Calculated results with some random noise added

compound, symmetry, system, method, remark, result
silicon, -, P_Si–P_Si center, approximate HSE06 hybrid DFT, -, pair binding energy for Fermi level in the middle of the gap (positive if bound) -0.98 eV
2H-MoS2, P63/mmc, O on S's site next to a vacancy of S, approximate HSE06 hybrid DFT, -, pair binding energy for (O_S-v_S)′ formed from O_S^× + v_S′ (positive if bound) -0.03 eV
gallium arsenide, -, Sn_Ga–N_As center, approximate HSE06 hybrid DFT, -, pair binding energy for Fermi level at the conduction band minimum (positive if bound) 0.66 eV
cadmium telluride, -, H_i–Cl_Te center, approximate HSE06 hybrid DFT, -, pair binding energy for (Cl_Te-H_i)^•• formed from Cl_Te^• + H_i^• (positive if bound) -0.43 eV
InGaZnO4, P2/m, "Li on Zn's site next to a vacancy of O, an ordered alloy", approximate HSE06 hybrid DFT, -, pair binding energy for (Li_Zn-v_O)^• formed from Li_Zn′ + v_O^•• (positive if bound) 0.83 eV
gallium nitride, -, v_N–O_N center, approximate HSE06 hybrid DFT, -, pair binding energy for (O_N-v_N)^• formed from O_N^• + v_N^× (positive if bound) 0.39 eV
tetragonal strontium titanate, "I4/mcm, no. 140", v_Sr–Al_Ti center, approximate HSE06 hybrid DFT, "sensitive to the host's soft mode; the perfect host can distort, which the reference lacks; the host may rearrange around Al_Ti–v_Sr(0); the host may rearrange around v_Sr(0)", pair binding energy for (Al_Ti-v_Sr)^× formed from Al_Ti^× + v_Sr^× (positive if bound) 0.36 eV
alpha-alumina, -, N_O–Hf_Al center, approximate HSE06 hybrid DFT, -, pair binding energy for (Hf_Al-N_O)′ formed from Hf_Al^× + N_O′ (positive if bound) 0.36 eV
cubic yttrium oxide, "Ia-3, no. 206", H_i–v_O center, approximate HSE06 hybrid DFT, -, pair binding energy for (v_O-H_i)^••• formed from v_O^•• + H_i^• (positive if bound) -0.53 eV
4H-SiC, P63mc, Ga on Si's site next to Ga on Si's site, approximate HSE06 hybrid DFT, -, pair binding energy for Fermi level at the conduction band minimum (positive if bound) -0.22 eV
germanium, -, H_i–S_Ge center, approximate HSE06 hybrid DFT, -, pair binding energy for Fermi level in the middle of the gap (positive if bound) 1.47 eV
low quartz (silica), -, H_i–F_O center, approximate HSE06 hybrid DFT, -, pair binding energy for (F_O-H_i)^× formed from F_O^• + H_i′ (positive if bound) 3.73 eV